# Machine-learning estimates for real and hypothetical materials (not calculations)

Sr₃Fe₂Sc₂Nb₂As₂N₆S (I4/mmm)
functional: ML-r2SCAN
formation energy: -1.4 eV atom⁻¹

Lu2Sc2Zr3N8 (P41212)
functional: ML-HSE06
formation energy: -1.8 eV atom⁻¹

V₄PdPb₇O₈F₂₀ (P2₁2₁2₁)
functional: ML-r2SCAN
formation energy: -2.6 eV atom⁻¹

lanthanum nickel phosphide (LaNi₄P₂) (Pnnm)
functional: ML-LDA
formation energy: -0.9 eV atom⁻¹